Rough figures, taken from calculations and perturbed at random.

Approximate r²SCAN predicts the unrelaxed work of separation for a Ta₃Ru gate electrode on HfO₂ (remark: a learned potential made the glass) to be about 3.53 J/m².
In this work, the unrelaxed work of separation for monolayer ZrS3 on RuAl(110) (remark: the sheet didn't stay whole) at the approximate r2SCAN+rVV10 level is about 3.0 J/m².
System: crystalline ZrAlN2 on amorphous HfO2 with 4.5 O/nm² between them (remark: a learned potential made the glass); functional: approximate r²SCAN; unrelaxed work of separation: about 5.0 J/m².
The entry for the 1L WS₂/In(001) interface records the approximate r2SCAN+rVV10 unrelaxed work of separation as 0.44 J/m².
Our approximate r2SCAN+rVV10 estimate of the unrelaxed work of separation for the 1L SnO/Pt₃Sn(111) interface is about 2.05 J/m².
For reference, the approximate r2SCAN+rVV10 unrelaxed work of separation for the 1L HfS₂/Ta(110) interface (remark: the sheet didn't stay whole) is about 3.1 J/m².
If you need the unrelaxed work of separation for monolayer phosphorene on VTe2, approximate r2SCAN+rVV10 gives about 0.25 J/m².
The approximate r²SCAN number for the unrelaxed work of separation of a largely disordered Ca₃Nb gate electrode on Al₂O₃, interfacial oxygen 4.5 nm⁻² (remark: a learned potential made the glass) is about 3.2 J/m².
Result for a largely disordered Cd gate electrode on ZrO₂, interfacial oxygen 4.5 nm⁻² (remark: a learned potential made the glass), approximate r²SCAN level, unrelaxed work of separation: about 2.5 J/m².
For the unrelaxed work of separation for a CoPt gate electrode on Al₂O₃ (remark: a learned potential made the glass), the approximate r²SCAN value is about 1.0 J/m².
In this work, the unrelaxed work of separation for monolayer MoSe2 on In(001) at the approximate r2SCAN+rVV10 level is about 0.44 J/m².
Q: What is the approximate r²SCAN unrelaxed work of separation for a largely disordered Ba₃Lu gate electrode on ZrO₂, interfacial oxygen 4.5 nm⁻² (remark: a learned potential made the glass)? A: about 3.8 J/m².
Question: For a crystalline ZrC gate electrode on Al₂O₃ (remark: a learned potential made the glass), what is the unrelaxed work of separation in approximate r²SCAN? Answer: about 2.0 J/m².
